The numbers that follow are not calculations or measurements: all are machine-learned estimates of what the specified method would give. Some random noise has been added.

If you need the pair binding energy (energy of the isolated neutral defects minus that of the neutral pair) for a pair of adjacent defects in quartz-type GeO2 comprising the P-on-O substitution and substitutional Ag on the Ge site, estimated HSE06 gives about 6.38 eV.
As for Fe at a site normally held by Y next to Si substituting for O in Y2O3 (Ia-3), the binding energy (energy released when two neutral defects form a neutral pair) with estimated HSE06 comes out at about 3.20 eV.
Method: estimated HSE06; property: pair binding energy (neutral charge states, negative if unbound); structure: substitutional N on the O site and one Na atom in an interstitial position in adjacent positions in the SnO2 (P42/mnm) lattice; value: 2.22 eV.
Applied to the As-on-O substitution adjacent to the Cl interstitial in cuprite Cu2O (remark: all defects neutral), estimated HSE06 gives the binding energy as about 0.56 eV.
For a system consisting of substitutional Sc on the Hf site as a nearest neighbour of the Au_i defect in HfZrO4 (remark: all defects neutral), the estimated HSE06 pairwise binding energy is 1.4 eV.
The binding energy that estimated HSE06 assigns to Mo on the Hf sublattice as a nearest neighbour of an extra N atom between lattice sites in HfSiO4 (I41/amd) (remark: all defects neutral) is 2.7 eV.
Within the estimated HSE06 approximation, the pair binding energy (neutral charge states, negative if unbound) for a complex of one Pt atom in place of a host Ti atom and a vacancy on the O sublattice at nearest-neighbour separation in rutile TiO2 takes the value 2.6 eV.
With exchange and correlation described by estimated HSE06, the defect-pair binding energy (all species neutral, positive for attraction) for a pair of adjacent defects in C comprising a single Cl interstitial and N on the C sublattice is about 6.9 eV.
